Approximate values: calculated results with some random noise added.

Here the average segregation energy per defect for the ruthenium (10-14) grain boundary in its second configuration with the tight site vacant is given by approximate r²SCAN as -2.08 eV.
At the approximate HSE06 level, the (+2/+1) charge transition level above the VBM for S substituting for O complexed with the K interstitial in low quartz (SiO2) (remark: S_O–K_i(+2) is lower with its parts further apart; S_O–K_i(+1) is lower with its parts further apart) is 0.6 eV.
In this work, the E(solute at interface) − E(solute in bulk In0.25Ga0.75N) for the In0.25Ga0.75N/GaN(0001) heterostructure with an interfacial N atom replaced by S (2.85×10¹⁴ cm⁻²) at the approximate HSE06 level is about -0.18 eV.
This section concerns substitutional Be on Ge or Si sites at the Ge/Si(001) interface (1.69×10¹⁴ cm⁻²), whose segregation energy from bulk Si in approximate r²SCAN is about -1.09 eV.
